Calculated results with some random noise added

formula, system, theory, "binding energy E_b (Fermi level at the host's own trapped hole's level, energy cost of separating the pair) [eV]"
monoclinic hafnia, pair made of substitutional tin on the hafnium site and substitutional lutetium on the hafnium site, approximate HSE06, 0.34